HfGa3 on GaP(001) / ML-r²SCAN / interface energy 0.90 J/m²
Ba2MoF7 (P1) / ML-r2SCAN+U / predicted band gap 4.04 eV